Estimates, from a fitted model

ML-estimated highest zone-center phonon frequency [cm⁻¹]:
Sc₂CBr₂: 591
SnNiS₂: 344
V₂PtO₇: 921
Fe₀.₁₆₈₃Co₀.₀₀₁₇ZrSe₂: 257
KNbCl₆: 367
NaNiAs: 268
Cs₂Tm₂Zn₃S₇: 354
Tl3Mo6SBr17: 349
MnK₂CI₄Cl₃: 752
Ti₃Mn₂O₈: 708
Rb₃Ni₂I₉: 212
BaSi(GeO₃)₃: 1017
Hf3P: 371
pyrochlore Ce₂Ti₂O₇: 719
La0.96Eu0.04H3S3: 2267
MnGeP₂: 394